Predictions of a model fitted to DFT for possibly hypothetical materials (not first-principles results):

Hf3 O8 Sn1 (space group P-43m, cubic) by ML-DFT-r2SCAN → mean lattice thermal conductivity with one isotope of each element at 300 K by the Boltzmann equation in r2SCAN 3.4 W/(m K)
amorphous AlSmO3 on SiGe3 by ML-r2SCAN with hybrid band edges (remark: a learned potential made the glass; this method failed a lab check; 4f levels left out) → electron barrier 2.52 eV